In place of calculations or measurements, all entries below give a machine-learned model's estimate of what the named method would yield. Some random noise has been added.

For interstitial N bound to a vacant site bordered by one As in substitutional positions in Si (Fd-3m), we find the ML-predicted HSE06 attachment energy (one extra neutral interstitial joining a neutral cluster, positive if bound) to be about 4.1 eV.
ML-predicted HSE06 puts the defect-pair binding energy for the Sb-on-Si substitution as a nearest neighbour of interstitial Pd in SiGe, ordered as zinc blende (the real alloy is random) (remark: all defects neutral) at 0.4 eV.
The ML-predicted HSE06 result for the pair binding energy of a single Y atom replacing Ge paired with one Ru atom in an interstitial position at nearest-neighbour distance in Ge (Fd-3m) (remark: all defects neutral) is 2.8 eV.
The table lists the ML-predicted HSE06 pair dissociation energy (energy needed to split the neutral pair into isolated neutral defects) for substitutional C on the Si site as a nearest neighbour of W at a site normally held by Ge in SiGe (F-43m) as 1.0 eV.
Modelling interstitial Ta and the Pd_Si substitutional defect side by side in silicon (remark: all defects neutral) with ML-predicted HSE06, one finds that the defect-pair binding energy is 1.77 eV.
This section concerns the first-neighbour pair formed by the Ti_i defect and Mo occupying one Ge site in Ge (remark: all defects neutral), whose defect-defect binding energy in ML-predicted HSE06 is 1.91 eV.
In this work, the trap binding energy (last interstitial only, all species neutral, positive if trapped) for the Ta interstitial held at the vacancy-dopant cluster Se2V in Ge (Fd-3m) at the ML-predicted HSE06 level is 2.5 eV.
Result for the ZnB3V complex in Ge, ML-predicted HSE06 level, total binding energy (energy released on assembling the neutral cluster from isolated neutral defects): 1.3 eV.
Within ML-predicted HSE06, the attachment energy (one extra neutral interstitial joining a neutral cluster, positive if bound) for the complex formed when S at an interstitial site joins a dopant-vacancy complex of composition SbV in silicon comes to 4.5 eV.
For Br at a site normally held by Si with an extra H atom between lattice sites as its nearest neighbour in SiGe, ordered as zinc blende (the real alloy is random), ML-predicted HSE06 gives the neutral complex binding energy as 1.96 eV.
